Surrogate-model predictions (not simulated directly):

* sodium lutetium sulfide (0001)/IGZO (112̄0) heterojunction: ML-r2SCAN+rVV10 with HSE06 band edges valence offset (film less substrate) 1.60 eV
* Rb₂PtS₂ (011)/copper tantalum selenide (100) heterojunction: ML-r2SCAN+rVV10 with HSE06 band edges valence offset (film less substrate) 0.92 eV
* R-3m RbErO2(0001) on P63mc CdSe(0001)A: ML-r2SCAN+rVV10 with HSE06 band edges (remark: 4f levels left out) valence offset (film less substrate) 1.02 eV
* I4/mmm Ba2ZnN2(110) on F-43m GaAs(100): ML-r2SCAN+rVV10 with HSE06 band edges valence offset (film less substrate) -0.84 eV
* barium hexafluorotitanate (011̄2)/tetragonal barium titanate (110) heterojunction: ML-r2SCAN+rVV10 with HSE06 band edges valence offset (film less substrate) -3.51 eV
* potassium magnesium hydride (110)/zinc oxide (112̄0) heterojunction: ML-r2SCAN+rVV10 with HSE06 band edges valence offset (film less substrate) 0.32 eV
* tetragonal lead titanate (210)/gallium telluride (201̄) heterojunction: ML-r2SCAN+rVV10 with HSE06 band edges valence offset (film less substrate) -0.67 eV
* tantalum pentoxide (110)/xenon (110) heterojunction: ML-r2SCAN+rVV10 with HSE06 band edges valence offset (film less substrate) 0.76 eV
* C2/c SrGeO3(10-1) on Pnma CsPbBr3(010): ML-r2SCAN+rVV10 with HSE06 band edges valence offset (film less substrate) -2.73 eV
* Fd-3m Gd2Sn2O7(110) on P-3m1 HfS2(0001): ML-r2SCAN+rVV10 with HSE06 band edges (remark: 4f levels left out) valence offset (film less substrate) -0.25 eV
* calcium fluoride (111)/cesium lead chloride (100) heterojunction: ML-r2SCAN+rVV10 with HSE06 band edges valence offset (film less substrate) -4.60 eV
* indium phosphide (110)/HfGeTe₄ (010) heterojunction, coincidence cell 2: ML-r2SCAN+rVV10 with HSE06 band edges valence offset (film less substrate) -0.64 eV
* Fm-3m SrO(100) on R-3 Ba2BiSbO6(01-12): ML-r2SCAN+rVV10 with HSE06 band edges valence offset (film less substrate) -0.94 eV
* P42/mnm MgH2(110) on P21/c Ba3As14(010): ML-r2SCAN+rVV10 with HSE06 band edges valence offset (film less substrate) -1.83 eV
* lanthanum fluoride selenide (101̄0)/hexagonal boron nitride (0001) heterojunction: ML-r2SCAN+rVV10 with HSE06 band edges valence offset (film less substrate) 1.32 eV
* beryllium sulfide (110)/boron suboxide (011̄2) heterojunction: ML-r2SCAN+rVV10 with HSE06 band edges valence offset (film less substrate) -1.08 eV